{"formula": "P63/mmc Zr(10-10) on Fddd RuAl2(101)", "xc": "ML-r2SCAN+rVV10 with HSE06 band edges", "remark": "this method failed a lab check", "n-SBH [eV]": 0.7}
{"formula": "HfN (100) [Fm-3m] on top of SiB3 (010) [Imma]", "xc": "ML-r2SCAN+rVV10 with HSE06 band edges", "remark": "this method failed a lab check", "n-SBH [eV]": 1.1}
{"formula": "NiSi (111) [Pnma] on top of RbMgP (001) [P4/nmm]", "xc": "ML-r2SCAN+rVV10 with HSE06 band edges", "remark": "this method failed a lab check", "n-SBH [eV]": 1.8}
{"formula": "Tc (10-10) [P63/mmc] on top of RbCaF3 (100) [Pm-3m]", "xc": "ML-r2SCAN+rVV10 with HSE06 band edges", "remark": "this method failed a lab check", "n-SBH [eV]": 2.7}
{"formula": "Ti2O (01-11) [P-3m1] on top of MgGeN2 (010) [Pna21], fit 2", "xc": "ML-r2SCAN+rVV10 with HSE06 band edges", "remark": "this method failed a lab check", "n-SBH [eV]": 1.4}
{"formula": "Pm-3m LaB6(111) on Cmc21 Bi2SiO5(100)", "xc": "ML-r2SCAN+rVV10 with HSE06 band edges", "remark": "this method failed a lab check", "n-SBH [eV]": 0.9}
{"formula": "NiS (11-20) [R3m] on top of MnS (100) [Fm-3m]", "xc": "ML-r2SCAN+rVV10 with HSE06 band edges", "remark": "this method failed a lab check", "n-SBH [eV]": 2.2}
{"formula": "TaSb2 (001) [C2/m] on top of GeTe (100) [Fm-3m]", "xc": "ML-r2SCAN+rVV10 with HSE06 band edges", "remark": "this method failed a lab check", "n-SBH [eV]": 0.3}